Surrogate-model predictions

| compound | theory | remark | work of separation (WoS) [J m⁻²] |
|---|---|---|---|
| film of monoclinic Co2Al9(001) on orthorhombic Hf3AlN(001) | ML-estimated r2SCAN+rVV10 | - | 3.2 |
| R-3m Pt3Te4(0001) on I-42d CuInSe2(101) | ML-estimated r2SCAN+rVV10 | this method failed a lab check: work of separation | 0.4 |
| film of orthorhombic Rb2PtS2(001) on tetragonal Ba4Sb2O(001) | ML-estimated r2SCAN+rVV10 | - | 0.5 |
| film of cubic HoTe(100) on tetragonal Ti2N(110) | ML-estimated r2SCAN+rVV10 | - | 2.1 |